compound; space group; system; method; remark; result
76SiO2·24MgO glass; -; -; ML-r2SCAN meta-GGA; a learned potential made the glass; static relative permittivity 5.10
AuP(013) surface; Imma; -; ML-r2SCAN meta-GGA; -; r²SCAN adsorption energy of H -0.29 eV
NiSc in contact with Al2O3, with 7 O/nm² at the interface; -; -; ML-r2SCAN meta-GGA; "a learned potential made the glass; this method failed a lab check"; effective work function (EWF) 3.55 eV
Mg2Pd3O8; C2/m; -; ML-r2SCAN meta-GGA; -; static dielectric constant 10.8
Nb2CBi2; R-3m; -; ML-HSE06 hybrid DFT; -; predicted electronic band gap 0.00 eV
β-(Al0.25Ga0.75)2O3/β-Al1.25In0.5Ga0.25O3 (substrate: β-Ga2O3(001)); -; -; an ML model of a dielectric-dependent hybrid with spin–orbit coupling; this method failed a lab check; VBO (β-Al0.5Ga1.5O3 relative to β-Al1.25In0.5Ga0.25O3) 0.12 eV
monolayer WS2 contacted by IrTe2; -; -; ML-r2SCAN+rVV10; -; unrelaxed work of adhesion 0.30 J m⁻²
MgHg4S5(1110) surface; I-4m2; from the bulk band edges; ML-r2SCAN+rVV10; -; ionisation energy 5.90 eV